NaSr3SnSe3 (sodium strontium tin selenide) [#217] by ML-r2SCANh -> predicted band gap 1.9 eV
Rb2SnP2 (rubidium tin phosphide) [#72] by ML-DFT-HSE06 -> electronic permittivity 5.2
Sc4V8InSnB4 [Cc] by ML-DFT-PBEsol -> shear modulus 60 GPa
mazorite (barium phosphate), Y substitutional on Ba (Y_Ba) by ML-r2SCAN with HSE06 band edges (remark: further charges may be stable) -> transition level above valence band (+1/0) 5.8 eV
CsGaGe2O6 [#12] by ML-DFT-r2SCAN -> predicted band gap 3.9 eV
Ta4Nb2Ge3C3 [#15] by ML-DFT-r2SCAN -> plasma frequency 4.7 eV
MgNa4I2Cl2 [#12] by ML-r2SCAN+rVV10 -> mean electron effective mass 0.5 m_e
Al-Cr-Ga compound AlCr2Ga4 [#139], neutral missing Al atom (v_Al), under aluminum-rich conditions by ML-DFT-r2SCAN -> formation energy 0.9 eV
Ag15TeAs2P3Se14 [#1] by ML-DFT-r2SCAN -> formation energy -0.1 eV/atom
AgHg2AuSiSeS4 [P21] by ML-DFT-r2SCAN -> mean lattice thermal conductivity with one isotope of each element at 300 K by the Boltzmann equation in r2SCAN 0.4 W/(m K)
monolayer HfS2 on an Al(111) electrode by ML-r2SCAN+rVV10 -> unrelaxed work of separation 0.5 J/m²
YIrO3 [Pnma], (001) surface, from the bulk band edges by ML-DFT-HSE06 -> ionization energy 5.2 eV
junction between ZnSe1−xTex (x = 0.125) and AlAs1−xSbx (x = 0.875), (001) orientation, at the in-plane lattice constant of InP by ML-HSE06 + spin-orbit coupling (remark: this method failed a lab check) -> hole barrier from the first layer into the second -1.0 eV
rhombohedral Cs2O(10-14) on a cubic Ar(100) substrate, coincidence cell 2 by ML-r2SCAN+rVV10 with HSE06 band edges -> valence offset (film less substrate) 7.0 eV
BN(110) (zinc blende structure) with a Ni(111) overlayer by ML-r2SCAN+rVV10 (remark: this method failed a lab check) -> work of separation 2.1 J/m²
Nb4ZnGa [Cmmm] by ML-DFT-r2SCAN -> formation energy -0.2 eV/atom
monolayer BiOBr on an Au(111) electrode by ML-r2SCAN+rVV10 with HSE06 band edges (remark: this method failed a lab check) -> electron barrier -0.1 eV
Sr5P2OS [#8] by ML-DFT-HSE06 -> predicted band gap 2.0 eV
Mo5Re2C7 [P-6m2], neutral C vacancy, C-rich by ML-DFT-r2SCAN -> formation energy 1.9 eV
Ti2Cu3 on InAlAs2(110) by ML-r2SCAN with HSE06 band edges (remark: this method failed a lab check) -> electron barrier 0.4 eV
MgAl2GeN4 [#121], Ge on the Al site (Ge_Al) by ML-DFT-HSE06 (remark: further charges may be stable) -> transition level above valence band (+1/0) 4.4 eV
bilayer SiH by ML-r2SCAN+rVV10 (remark: this method failed a lab check) -> work of separation 0.16 J/m²
GeSnTe3 [P-31m], neutral Sn vacancy, Sn-rich by ML-r2SCAN+rVV10 -> formation energy 1.5 eV
orthorhombic BaTiO3(100) with a wurtz-stannite Cu2HgSiSe4(110) overlayer by ML-r2SCAN+rVV10 (remark: this method failed a lab check) -> work of separation 0.5 J/m²